{"formula": "BaGaZn10", "sg": "Pmmm", "xc": "ML-DFT (r2SCAN)", "highest plasma frequency [eV]": 6.15}
{"formula": "Cu2Pt4Zn5", "sg": "Fmmm", "xc": "ML-DFT (r2SCAN)", "highest plasma frequency [eV]": 6.31}
{"formula": "Ti2TaMn2", "sg": "Cmcm", "xc": "ML-DFT (r2SCAN)", "highest plasma frequency [eV]": 4.74}
{"formula": "Ca6Pd5Rh", "sg": "Cm", "xc": "ML-DFT (r2SCAN)", "highest plasma frequency [eV]": 3.55}
{"formula": "Au6Mg3Pd5Ti2", "sg": "Fmmm", "xc": "ML-DFT (r2SCAN)", "highest plasma frequency [eV]": 3.79}
{"formula": "Ag2Bi2La", "sg": "P4/nmm", "xc": "ML-DFT (r2SCAN)", "highest plasma frequency [eV]": 4.44}
{"formula": "CaAg4Si", "sg": "Pmmm", "xc": "ML-DFT (r2SCAN)", "highest plasma frequency [eV]": 6.20}
{"formula": "In2PtY8", "sg": "Immm", "xc": "ML-DFT (r2SCAN)", "highest plasma frequency [eV]": 2.41}
{"formula": "ordered HoCu2Ge1.5Si0.5", "sg": "P-4m2", "xc": "ML-DFT (r2SCAN)", "highest plasma frequency [eV]": 5.16}
{"formula": "HgLaReS3", "sg": "Cmcm", "xc": "ML-r2SCAN+rVV10", "highest plasma frequency [eV]": 2.92}
{"formula": "CrNbSe5", "sg": "P21/m", "xc": "ML-DFT (r2SCAN)", "highest plasma frequency [eV]": 2.73}
{"formula": "CInLa2Sc", "sg": "P4/mmm", "xc": "ML-DFT (r2SCAN)", "highest plasma frequency [eV]": 1.69}
{"formula": "Mg4Pd5Y2Yb2", "sg": "Cmce", "xc": "ML-DFT (r2SCAN)", "highest plasma frequency [eV]": 3.20}
{"formula": "Cu4In3Ru", "sg": "P4/mmm", "xc": "ML-DFT (r2SCAN)", "highest plasma frequency [eV]": 5.88}
{"formula": "Ag2AlGeTe4", "sg": "I-4", "xc": "ML-r2SCAN+rVV10", "highest plasma frequency [eV]": 1.85}
{"formula": "AuCu9Zn2", "sg": "P4/mmm", "xc": "ML-DFT (r2SCAN)", "highest plasma frequency [eV]": 8.03}
{"formula": "Sc5Ti6ZnIn4Ru4", "sg": "Immm", "xc": "ML-DFT (r2SCAN)", "highest plasma frequency [eV]": 2.21}
{"formula": "Tc3V2W4", "sg": "P-3m1", "xc": "ML-DFT (r2SCAN)", "highest plasma frequency [eV]": 5.46}
{"formula": "AgIn2Mg8", "sg": "P4/mmm", "xc": "ML-DFT (r2SCAN)", "highest plasma frequency [eV]": 6.50}
{"formula": "Fe4ScZr", "sg": "C2/m", "xc": "ML-DFT (r2SCAN)", "highest plasma frequency [eV]": 3.49}
{"formula": "HfS4Ti2", "sg": "C2/m", "xc": "ML-DFT (r2SCAN)", "highest plasma frequency [eV]": 2.46}
{"formula": "Pt2SiY", "sg": "Cmcm", "xc": "ML-DFT (r2SCAN)", "highest plasma frequency [eV]": 4.68}
{"formula": "MgRuRh2Ga4", "sg": "R-3m", "xc": "ML-DFT (r2SCAN)", "highest plasma frequency [eV]": 5.08}
{"formula": "Y12Al4Te3P2Se3", "sg": "P-4m2", "xc": "ML-DFT (r2SCAN)", "highest plasma frequency [eV]": 2.28}